Calculated results with some random noise added

1. sapphire (Al2O3), Ca replacing Al complexed with a missing Al atom: approximate HSE (remark: Ca_Al–v_Al(+2) can rearrange into a lower defect; the host may rearrange around Ca_Al–v_Al(+2); Ca_Al–v_Al(+1) can rearrange into a lower defect; a lower state of Ca_Al–v_Al(+1) may be missing; Ca_Al–v_Al can rearrange into a lower defect) (2+/1+) CTL above the VBM 0.54 eV
2. wurtzite GaN in P63mc, Sn on Ga's site next to Sn on Ga's site: approximate HSE (remark: at or just beyond a band edge in HSE06) (1+/0) CTL above the VBM 3.03 eV
3. alpha-quartz SiO2, F replacing O complexed with the H interstitial: approximate HSE (2+/0) CTL above the VBM 2.55 eV
4. baddeleyite-type HfO2, Al replacing Hf complexed with Ta replacing Hf: approximate HSE acceptor ionization energy (0/1-) 4.87 eV
5. bixbyite In2O3 in Ia-3, Be on In's site: approximate HSE (remark: the host may rearrange around Be_In(+1)) (1+/0) CTL above the VBM 0.47 eV
6. HfZrO4 in Pc, Si replacing Hf complexed with a missing Hf atom, alloy with ordered site occupancy: approximate HSE (remark: Si_Hf–v_Hf(+1) can rearrange into a lower defect; the host may rearrange around Si_Hf–v_Hf(+1); a lower state of Si_Hf–v_Hf(+1) may be missing; the host may rearrange around Si_Hf–v_Hf(0)) (1+/0) CTL above the VBM 0.98 eV
7. 4H-SiC, C-on-Si antisite complexed with a missing Si atom: approximate HSE (remark: C_Si–v_Si(-4) may not be converged; C_Si–v_Si can rearrange into a lower defect; at or just beyond a band edge in HSE06) (3-/4-) CTL above the VBM 2.75 eV
8. Si, substitutional Ag: approximate HSE acceptor ionization energy (0/1-) 1.11 eV
9. AlN, B replacing Al complexed with Zr replacing Al: approximate HSE (2+/1+) CTL above the VBM -0.15 eV